# Predictions of a model fitted to DFT for possibly hypothetical materials

At the ML-DFT-r2SCAN level, the (100) surface of Lu2Ti3 (space group Cmcm) shows a surface energy σ of 1.0 J/m².